Approximate values from a learned model for known or invented materials (not calculations).

ML-r2SCAN meta-GGA run on Ba2O7Ti2 [#2] finished: high-frequency dielectric constant ε∞ = 3.44
ML-r2SCAN meta-GGA run on Cu3RbS5Y2 [#63] finished: electronic contribution to the dielectric constant from r2SCAN = 6.82